Neural-network predictions for materials that may not exist (not first-principles results)

Hf3Mn3SiP2 (space group P-62m) | ML-r2SCAN | logarithmic derivative of the magnetic moment with respect to volume: 1.42
Co4 S9 Sn3 Y5 (space group P4mm, No. 99) | ML-r2SCAN | logarithmic derivative of the magnetic moment with respect to volume: 1.61
Ba3 Mo2 O7 (space group Immm, No. 71) | ML-r2SCAN+U | logarithmic derivative of the magnetic moment with respect to volume: 0.52
Co4 Ge1 O8 (space group F-43m, No. 216) | ML-r2SCAN | logarithmic derivative of the magnetic moment with respect to volume: 0.61
Y3Ni3Ga8 (space group Cm) | ML-r2SCAN | logarithmic derivative of the magnetic moment with respect to volume: 1.57
MnGeO2 (space group P21) | ML-r2SCAN+U+rVV10 | logarithmic derivative of the magnetic moment with respect to volume: 0.11
Cr5 S8 Sn1 (space group Cm, No. 8) | ML-r2SCAN | logarithmic derivative of the magnetic moment with respect to volume: 0.37
Cu1 Gd2 Rb1 S4 (space group Cmcm, No. 63) | ML-r2SCAN | logarithmic derivative of the magnetic moment with respect to volume: 0.02
Be2 Ca6 Ir9 O2 S24 (space group P3, No. 143) | ML-r2SCAN | logarithmic derivative of the magnetic moment with respect to volume: 0.98
La2Mn3Sb4S12 (space group P-1) | ML-r2SCAN | logarithmic derivative of the magnetic moment with respect to volume: 0.10
Ni2MnS4 (space group C2/m) | ML-r2SCAN | logarithmic derivative of the magnetic moment with respect to volume: 0.93
MgCr2As2 (space group P4/nmm) | ML-r2SCAN | logarithmic derivative of the magnetic moment with respect to volume: 0.70
Cr1 F7 Sc1 (space group Cmcm, No. 63) | ML-r2SCAN+U | logarithmic derivative of the magnetic moment with respect to volume: 0.13
Cr2Te3 (space group P-31c) | ML-r2SCAN | logarithmic derivative of the magnetic moment with respect to volume: 0.49
Cu5 Mg4 Nb2 Ti5 (space group Pmm2, No. 25) | ML-r2SCAN | logarithmic derivative of the magnetic moment with respect to volume: 2.96
Ce2 Ga2 O17 Pt4 Sr3 Y1 (space group P-3m1, No. 164) | ML-r2SCAN+U | logarithmic derivative of the magnetic moment with respect to volume: 0.59
Cu4 N4 Ni2 Sr6 Y1 (space group Cm, No. 8) | ML-r2SCAN | logarithmic derivative of the magnetic moment with respect to volume: 0.89
Al1 Sc2 V2 Zr1 (space group Pmm2, No. 25) | ML-r2SCAN | logarithmic derivative of the magnetic moment with respect to volume: 1.53
Al5 Ni1 Rh4 (space group P4/mmm, No. 123) | ML-r2SCAN | logarithmic derivative of the magnetic moment with respect to volume: 4.18
Fe3 Ge1 Sb1 (space group P21/m, No. 11) | ML-r2SCAN | logarithmic derivative of the magnetic moment with respect to volume: 0.83
Ag3 Li1 O6 Os2 (space group C2/m, No. 12) | ML-r2SCAN | logarithmic derivative of the magnetic moment with respect to volume: 0.27
Cr1 Se4 Ti1 (space group P2/m, No. 10) | ML-r2SCAN+rVV10 | logarithmic derivative of the magnetic moment with respect to volume: 0.34
Ni8 Rh1 S8 (space group Fm-3m, No. 225) | ML-r2SCAN | logarithmic derivative of the magnetic moment with respect to volume: 5.42
Ba1 Mn3 N8 (space group C2/m, No. 12) | ML-r2SCAN+U | logarithmic derivative of the magnetic moment with respect to volume: 0.79
B4 Be8 Co3 Y3 (space group P-6m2, No. 187) | ML-r2SCAN | logarithmic derivative of the magnetic moment with respect to volume: 3.67
Br3 C1 Ce3 Cl8 Cr2 (space group P1, No. 1) | ML-r2SCAN+U | logarithmic derivative of the magnetic moment with respect to volume: 0.06
Ge3 Ni2 Zn1 (space group R-3m, No. 166) | ML-r2SCAN | logarithmic derivative of the magnetic moment with respect to volume: 2.62
Ti7VGa7Ru8Rh7 (space group F-43m) | ML-r2SCAN | logarithmic derivative of the magnetic moment with respect to volume: 2.06
Ca3 La1 Ni8 (space group R3m, No. 160) | ML-r2SCAN | logarithmic derivative of the magnetic moment with respect to volume: 5.17
La6 V1 Y1 (space group P4/mmm, No. 123) | ML-r2SCAN | logarithmic derivative of the magnetic moment with respect to volume: 0.90
As2 Ba16 Eu9 Pd9 Y3 (space group Pmn21, No. 31) | ML-r2SCAN+rVV10 | logarithmic derivative of the magnetic moment with respect to volume: 0.00
YCr2Zn2 (space group I4/mmm) | ML-r2SCAN | logarithmic derivative of the magnetic moment with respect to volume: 0.71